Machine-learning estimates, not calculations

a film of orthorhombic Rh2O3(100) on tetragonal Cu2ZnGeS4(110) was studied in ML-estimated r2SCAN+rVV10, where its work of separation equals 1 J/m².
Within ML-estimated r2SCAN+rVV10, Pm-3m TmAu(110) on Ama2 Sr2SnS4(010) (remark: this method failed a lab check: work of separation) is found to have a work of separation of 1.2 J/m².
a film of tetragonal CrO2(110) on orthorhombic W2C(010) was studied in ML-estimated r2SCAN+rVV10, where its work of separation equals 3 J/m².
a film of orthorhombic YGe3(001) on α-Pt2Si(101) was studied in ML-estimated r2SCAN+rVV10, where its work of separation equals 2.7 J/m².
Within ML-estimated r2SCAN+rVV10, a film of C49 ZrSi2(010) on trigonal SrSb2O6(10-12) (remark: this method failed a lab check: work of separation) is found to have a work of separation of 2.8 J/m².
Pm-3n V3Sb(100) on P63/mmc VP(10-10) was studied in ML-estimated r2SCAN+rVV10, where its work of separation equals 3.4 J/m².
Within ML-estimated r2SCAN+rVV10, Fm-3m Al(110) on P3221 SiO2(10-11) (remark: this method failed a lab check: work of separation) is found to have a work of separation of 2.2 J/m².
a film of C15 YRh2(110) on vacancy-ordered double perovskite Cs2ZrCl6(110) was studied in ML-estimated r2SCAN+rVV10 (remark: this method failed a lab check: work of separation), where its work of separation equals 0.6 J/m².
Within ML-estimated r2SCAN+rVV10, a film of trigonal Ta2C(0001) on cubic Ca(110) is found to have a work of separation of 1.9 J/m².
a film of CsCl-type LiTl(100) on cubic NbO(100) was studied in ML-estimated r2SCAN+rVV10, where its work of separation equals 1.8 J/m².
Within ML-estimated r2SCAN+rVV10, a film of hexagonal Hf5Ge3(10-10) on hexagonal ZrB2(10-11) is found to have a work of separation of 4.2 J/m².
Pm-3n V3Si(111) on R3m MoS2(0001) was studied in ML-estimated r2SCAN+rVV10 (remark: this method failed a lab check: work of separation), where its work of separation equals 1.8 J/m².
P63/mcm Y5Si3(0001) on R-3m KTbS2(0001) was studied in ML-estimated r2SCAN+rVV10 (remark: this method failed a lab check: work of separation), where its work of separation equals 0.9 J/m².
Within ML-estimated r2SCAN+rVV10, a film of cubic BaMoO3(110) on hexagonal CuScO2(10-10) (remark: this method failed a lab check: work of separation) is found to have a work of separation of 1.2 J/m².
a film of tetragonal Co2B(211) on trigonal HfS2(0001) was studied in ML-estimated r2SCAN+rVV10 (remark: this method failed a lab check: work of separation), where its work of separation equals 0.9 J/m².
a film of tetragonal AgAuF4(110) on monoclinic Cu2GeSe3(010) was studied in ML-estimated r2SCAN+rVV10, where its work of separation equals 0.7 J/m².
a film of trigonal Pr2O2S(0001) on monoclinic TiS3(001) was studied in ML-estimated r2SCAN+rVV10, where its work of separation equals 0.5 J/m².
Within ML-estimated r2SCAN+rVV10, a film of C15 ScNi2(110) on cubic antiperovskite Ca3PN(110) (remark: this method failed a lab check: work of separation) is found to have a work of separation of 2.4 J/m².
a film of hexagonal LaGa2(10-12) on chalcopyrite CuAlTe2(001) was studied in ML-estimated r2SCAN+rVV10 (remark: this method failed a lab check: work of separation), where its work of separation equals 1.6 J/m².
Within ML-estimated r2SCAN+rVV10, Pm-3m SrZrO3(110) on F-43m InAs(110) is found to have a work of separation of 1.2 J/m².
a film of half-Heusler VFeSb(110) on tetragonal BaHfN2(001) was studied in ML-estimated r2SCAN+rVV10, where its work of separation equals 0.8 J/m².
Within ML-estimated r2SCAN+rVV10, a film of monoclinic Y2Si2O7(010) on orthorhombic AlTaO4(010) is found to have a work of separation of 1.8 J/m².
a film of tetragonal CoPt(101) on cubic GaAs(111)A was studied in ML-estimated r2SCAN+rVV10 (remark: this method failed a lab check: work of separation), where its work of separation equals 1.9 J/m².
Within ML-estimated r2SCAN+rVV10, Pm-3m Ti3AlC(100) on P63/mmc Zr2InN(0001) is found to have a work of separation of 4 J/m².
Mg(0001)/anti-CdI2-type Ta2C(0001) was studied in ML-estimated r2SCAN+rVV10 (remark: this method has passed no lab check, and failed one on pairs that react), where its work of separation equals 3.1 J/m².
a film of tetragonal Co2B(211) on tetragonal TiSb2(110) was studied in ML-estimated r2SCAN+rVV10, where its work of separation equals 2.8 J/m².
Within ML-estimated r2SCAN+rVV10, a film of orthorhombic Cu2GeTe3(010) on cubic GeTe(110) (remark: this method failed a lab check: work of separation) is found to have a work of separation of 0.7 J/m².
a film of tetragonal InGaSb2(100) [zincblende (110)] on antiperovskite Sr3BiN(100) was studied in ML-estimated r2SCAN+rVV10, where its work of separation equals 1 J/m².
Within ML-estimated r2SCAN+rVV10, F-43m TbNiSb(110) on R-3m KBiS2(10-14) is found to have a work of separation of 1.1 J/m².
a film of tetragonal TiAl3(112) on orthorhombic LaGaO3(001) was studied in ML-estimated r2SCAN+rVV10 (remark: this method failed a lab check: work of separation), where its work of separation equals 1.6 J/m².
a film of 1T-PtTe2(0001) on tetragonal ZrO2(101) was studied in ML-estimated r2SCAN+rVV10 (remark: this method failed a lab check: work of separation), where its work of separation equals 0.4 J/m².
a film of monoclinic In2Ge2O7(111) on cubic SrTe(100) was studied in ML-estimated r2SCAN+rVV10, where its work of separation equals 0.8 J/m².